Estimates from a network trained on simulations for known or invented materials (not first-principles results)

Calculations on melt-quenched amorphous Te0.67Se0.17Ga0.16 with ML-r²SCAN+rVV10 (remark: a learned potential made the glass) yield a density of 5.40 g/cm³.
With ML-r²SCAN+rVV10, we obtain for amorphous K38Si38B18Li6 oxide (remark: a learned potential made the glass) a density of 2.24 g/cm³.
With ML-r²SCAN+rVV10, we obtain for amorphous Si67H18Al15 oxynitride with 50% N (remark: a learned potential made the glass) a density of 2.80 g/cm³.
Calculations on melt-quenched amorphous hafnium boron oxynitride (B/(Hf+B) = 0.07, N/(N+O) = 0.54) with ML-r²SCAN+rVV10 (remark: a learned potential made the glass) yield a density of 9.80 g/cm³.